# Output of a DFT surrogate (not simulated directly)

With ML-r²SCAN shifted to the HSE06 gap, we obtain for Cu3MoO5(SeO4) (Pnma) a n∞ of 2.00.
With ML-r2SCAN, we obtain for HfMn2 (P63/mmc) a Poisson's ratio (μ) of 0.131.